| Compound | Space group | Functional | Zero-frequency electronic birefringence Δn(0) |
|---|---|---|---|
| Ra3Hf3Al6Sn5Sb6O37 | #2 | ML-r2SCAN shifted to the HSE06 gap | 0.058 |